Predictions of a model fitted to DFT (not simulated directly)

## P63/mmc Tl(10-10) on P63/mmc BN(0001)
ML-r2SCAN+rVV10 with HSE06 band edges results
remark: this method failed a lab check
electron barrier: 2.1 eV

## cubic Laves phase YPt2(100) on cubic TiPtGe(100)
ML-r2SCAN+rVV10 with HSE06 band edges results
remark: this method failed a lab check
electron barrier: 1.0 eV

## cubic YB6(111) on trigonal HfSe2(0001)
ML-r2SCAN+rVV10 with HSE06 band edges results
remark: this method failed a lab check
electron barrier: 0.1 eV

## hexagonal MoN(10-10) on cubic antiperovskite Ca3PN(110)
ML-r2SCAN+rVV10 with HSE06 band edges results
remark: this method failed a lab check
electron barrier: 1.3 eV